Surrogate-model predictions

compound, case, method, result
zinc-blende AlAs, magnesium substituting for aluminum next to a potassium interstitial, ML-predicted HSE06, binding energy of the neutral pair 2.63 eV
β-Ga2O3, first-neighbour pair formed by a single Sn atom replacing Ga and a single Cr interstitial, ML-HSE06, binding energy of the pair in charge state +4 -1.24 eV
Sc2O3, "Ta atom at an interstitial site [+3], bixbyite", ML-HSE06, migration barrier 2.14 eV
diamond (C), complex of Bi substituting for C and the Li interstitial at nearest-neighbour separation, ML-HSE06, binding energy at E_F = the conduction band's bottom 2.27 eV